Ca2AgSn2 (C2/m)
functional: ML-DFT-r2SCAN
elastic constant (C11): 85 GPa

TiSiTe3Se (No. 139)
functional: ML-r²SCAN+rVV10
elastic constant (C11): 74 GPa

Fe3Te (No. 225)
functional: ML-DFT-r2SCAN
elastic constant (C11): 127 GPa

LiZn4 (No. 15)
functional: ML-DFT-r2SCAN
elastic constant (C11): 119 GPa